Rough figures, taken from calculations and perturbed at random

α-quartz SiO2 (P3221), Al on Si's site next to interstitial H by approximate HSE06 → fixed-charge binding energy for Al_Si(0) + H_i(+1) → Al_Si–H_i(+1) 0.46 eV
wurtzite GaN (P63mc), first-neighbour pair formed by a vacancy on the N sublattice and the S-on-N substitution by approximate HSE06 → binding energy of the complex formed via S_N(+1) + v_N(+1) → S_N–v_N(+2) 0.11 eV